Learned estimates of DFT results for possibly hypothetical materials (not simulated directly).

At the ML model of a dielectric-dependent hybrid + spin-orbit coupling level, β-Al1.25In0.5Ga0.25O3/β-Al0.25In0.25Ga1.5O3 on β-Al0.25Ga1.75O3(001) (remark: this method failed a lab check) shows an electron barrier from the first layer into the second of -0.40 eV.
According to an ML model of a dielectric-dependent hybrid + spin-orbit coupling, the LaLuO3/KTaO3 heterojunction on a (001) SrSnO3 substrate (remark: this method failed a lab check) has an electron barrier from the first layer into the second of -3.25 eV.